Surrogate-model predictions

{"compound": "4H-SiC", "system": "substitutional P on the Si site and Ru at a site normally held by Si on neighbouring sites", "method": "ML-HSE06", "association energy for P_Si(+1) + Ru_Si(-1) → P_Si–Ru_Si(0) [eV]": 0.58}
{"compound": "monoclinic ZrO2", "space_group": "P21/c", "system": "complex of indium in place of one zirconium atom and an extra, interstitial potassium atom", "method": "surrogate HSE06", "binding energy (positive if they attract) (In_Zr(0) + K_i(+1) → In_Zr–K_i(+1)) [eV]": 0.31}
{"compound": "wurtzite GaN", "system": "Cd substituting for Ga immediately neighbouring W occupying one Ga site", "method": "surrogate HSE06", "binding energy (positive if they attract) (Cd_Ga(-1) + W_Ga(+2) → Cd_Ga–W_Ga(+1)) [eV]": 1.09}
{"compound": "beta-Ga2O3", "space_group": "C2/m", "system": "one Al atom in place of a host Ga atom next to a single Ni interstitial", "method": "surrogate HSE06", "complex binding energy for total charge +1 [eV]": -0.02}